The numbers that follow are not calculations or measurements: all are machine-learned estimates of what the specified method would give. Some random noise has been added.

The table lists the estimated r2SCAN interfacial segregation energy for an extra C atom between lattice sites at the boundary between Ge(001) and a film of amorphous PrYO3 (remark: an idealized interface; a learned potential made the glass) as about -2.0 eV.
The predicted interfacial segregation energy (energy at the preferred interface site, taking the semiconductor interior as zero) for GdSi on Si(110) with interstitial Ta at the interface (remark: an idealized interface), using estimated r2SCAN, is about -2.7 eV.
Estimated r2SCAN puts the relaxed separation energy per unit area for a layer of Pt(001) on a substrate of SiO2(111) (α-cristobalite structure) with Cl at 0.21 monolayer coverage sandwiched between them (remark: not checked against measurements) at 0.3 J/m2.
The estimated r2SCAN functional places the segregation energy (minimum dopant energy over interface sites minus its energy within the semiconductor) for a substitutional B atom placed at the AuCu3-on-Si(001) interface (remark: an idealized interface) at -0.4 eV.
Using estimated HSE06, we find that the binding energy of the added interstitial for a vacancy decorated with three Te on adjacent substitutional sites in germanium after capturing an interstitial vanadium atom (remark: all defects neutral) is 1.60 eV.
Applied to Ti at an interstitial site at the interface that Si(001) forms with Sn (remark: an idealized interface), estimated r2SCAN gives the segregation energy per dopant atom as -0.97 eV.
For a system consisting of Cu(111)/Hf-ended HfB2(0001) (aluminium diboride structure) with F at a coverage of 0.62 ML between film and substrate (remark: this method has passed no lab check, and failed one on pairs that react), the estimated r2SCAN+rVV10 separation energy per unit area (after relaxation, impurity kept on the side that minimizes the energy) is 0.6 J/m2.
For reference, the estimated r2SCAN work of adhesion (energy per area to part the interface into relaxed surfaces, leaving the impurity where the energy is lower) for the Cr(110)-on-Y2O3(110) (bixbyite structure) interface carrying an amount of O equivalent to 1/3 ML (remark: not checked against measurements) is 0.9 J/m².
Within estimated r2SCAN, the interfacial segregation energy for the amorphous La0.6Al0.4O1.5/Ge(001) heterointerface hosting one Co atom in an interstitial position (remark: an idealized interface; a learned potential made the glass) comes to -0.9 eV.
Estimated r2SCAN interfacial segregation energy (energy at the preferred interface site, taking the semiconductor interior as zero) for substitutional Ge on the Si site at the interface that Si(110) forms with HfW2 (remark: an idealized interface): about -0.3 eV.
The estimated HSE06 data give the binding energy for the Nb interstitial adjacent to W at a site normally held by Ge in SiGe (F-43m) (remark: all defects neutral) as 2.0 eV.
In this work, the relaxed work of adhesion for the RuAl(110)/aluminium diboride-type YB2(10-11) interface after the addition of 4.2 atoms of O per square nanometre (remark: not checked against measurements) at the estimated r2SCAN level is 1.8 J/m2.
